Estimated by a model fitted to DFT

estimated r2SCAN+rVV10 run on C15 NdMg2(110) on tetragonal Ba3SiO5(112) (remark: this method failed a lab check: work of separation) finished: work of separation (WoS) = 0.97 J m-2
estimated r2SCAN+rVV10 run on PdCoO2(01−12)/Ca(001) interface (remark: this method has passed no lab check, and failed one on pairs that react) finished: interfacial cleavage energy = 2.54 J m-2
estimated r2SCAN+rVV10 run on antifluorite Rh2P(111) on cubic Ti2C(111) finished: work of separation (WoS) = 4.61 J m-2
estimated r2SCAN+rVV10 run on Cmcm AgCuS(110) on P-43m Cu3TaSe4(110) finished: work of separation (WoS) = 1.01 J m-2